At the ML-HSE06 level, the (010) surface of Ag2HgGeS4 [Pmn21] (from the bulk band edges) shows an E_vac − E_VBM of 6.0 eV.